ML-DFT-r2SCAN predicts that CuTaN₂ (space group No. 166) has a predicted least direct gap slope with log volume of 1.51 eV.
ML-DFT-r2SCAN predicts that Ag₄As (space group No. 87) has a resistivity times mean free path along best axis of 15.9 ×10⁻¹⁶ Ω m².
ML-DFT-r2SCAN gives Na₄CuAuP₂ (space group No. 217) a hydrostatic bulk modulus of 39 GPa.
ML-DFT-r2SCAN gives a neutral O vacancy in Mg₃Cr₆O₁₁ (space group No. 164) (O-rich conditions) a unrelaxed formation energy of 5.5 eV.
ML-DFT-r2SCAN gives CaMoB₃ (space group No. 11) a colour CIELAB (L*) of 75.1.
ML-r²SCAN+rVV10 with HSE06 band edges gives a film of ZnCr₂O₄(100) on Sb₂S₃(100) a conduction offset (film less substrate) of 1.25 eV.
ML-DFT-r2SCAN predicts that Co₂GaGe (space group No. 31) has a permittivity at 633 nm (ε1) of 2.9.
ML-DFT-r2SCAN gives SmNi₁₆Ge₆Sb₄ (space group No. 99) a sunlight absorbed by an opaque piece of 41.0 %.